| Formula | Symmetry | Theory | Total solar absorptance of an opaque surface [%] |
|---|---|---|---|
| Co3Sn5 | P4/mmm | ML-DFT (r2SCAN) | 46 |
| NiCu4Zn | P-6 | ML-DFT (r2SCAN) | 28 |
| Ba3Ca2Bi6Pd4Rh | P1 | ML-r²SCAN+rVV10 | 51 |
| Mn2Co9As | P4/mmm | ML-DFT (r2SCAN) | 36 |
| LaYRu2Cs2 | P4mm | ML-DFT (r2SCAN) | 51 |
| Ba3Ca3YMg2Ag3 | Amm2 | ML-DFT (r2SCAN) | 34 |
| Y2SiNi27As3P6 | R3m | ML-DFT (r2SCAN) | 42 |
| Ag2Pd5As | Pbam | ML-DFT (r2SCAN) | 37 |
| Ag8In4Sb | Pmm2 | ML-DFT (r2SCAN) | 22 |
| TiSb3B4 | Pmm2 | ML-DFT (r2SCAN) | 47 |
| Cr2GeN | R-3m | ML-DFT (r2SCAN) | 43 |
| Co3PtRh3N | P4/mmm | ML-DFT (r2SCAN) | 32 |
| Sc3Ir3Ge2C | P-62m | ML-DFT (r2SCAN) | 47 |
| CeSn2 | Imma | ML-DFT (r2SCAN) | 42 |
| Mg5ZrCo6 | Cmmm | ML-DFT (r2SCAN) | 41 |
| Nb2RhS6 | C2/m | ML-r²SCAN+rVV10 | 64 |
| Nb3Cr4Sn2 | P-3m1 | ML-DFT (r2SCAN) | 45 |
| Dy2Sn3Al3 | R-3m | ML-r²SCAN+rVV10 | 32 |
| Cu2SiSnAs4 | Cmmm | ML-DFT (r2SCAN) | 51 |
| La2Co | Pcca | ML-DFT (r2SCAN) | 41 |
| Ca3Mg4Al13Ag8Sn6 | P-4m2 | ML-DFT (r2SCAN) | 34 |
| Li2AuRh2 | I41/amd | ML-DFT (r2SCAN) | 34 |
| Sc3Ni2In3 | P-62m | ML-DFT (r2SCAN) | 41 |
| MgCa7Au2 | I4/mmm | ML-DFT (r2SCAN) | 28 |
| Zr5Mo2Ir | I4/mcm | ML-DFT (r2SCAN) | 37 |
| Nb2MoZn6 | P3m1 | ML-DFT (r2SCAN) | 43 |
| Ga5Sb | R32 | ML-DFT (r2SCAN) | 14 |
| Cd12In5Se16O4 | Fm-3m | ML-DFT (r2SCAN) | 77 |
| Ti10Ga3Sb3 | P-62m | ML-DFT (r2SCAN) | 46 |
| MgHf2Co2 | P4/mbm | ML-DFT (r2SCAN) | 43 |
| Sc4Co3Ni | P4/mmm | ML-DFT (r2SCAN) | 48 |
| Hf2VCuP | P4/mmm | ML-DFT (r2SCAN) | 47 |